# A fitted model's guesses for known or invented materials (not first-principles results)

ScAg₄–GaN(0001) interface
functional: ML-r2SCAN with HSE06 band edges
remark: this method failed a lab check
n-type barrier height: 0.94 eV

Mo2N on AlGaN2(0001)
functional: ML-r2SCAN with HSE06 band edges
remark: this method failed a lab check
n-type barrier height: 1.81 eV

GdSi₂–Cd₂SeTe(110) interface
functional: ML-r2SCAN with HSE06 band edges
remark: this method failed a lab check; 4f levels left out
n-type barrier height: -0.15 eV

TaB–InAlAs₂(001) interface
functional: ML-r2SCAN with HSE06 band edges
remark: this method failed a lab check
n-type barrier height: 0.68 eV